ML estimates for known or invented materials (not calculations)

## Zn₀.₄₃₇₅Cd₀.₁₈₇₅Mg₀.₃₇₅Te/Cd₀.₂₅Mg₀.₇₅Te heterostructure, strained to CdTe (110)
ML-HSE06 + spin-orbit coupling results
predicted bandgap of Zn₀.₄₃₇₅Cd₀.₁₈₇₅Mg₀.₃₇₅Te: 1.64 eV

## Ni2Pt2Zn3 [C2/m]
ML-DFT-r2SCAN results
elastic modulus c13: 130 GPa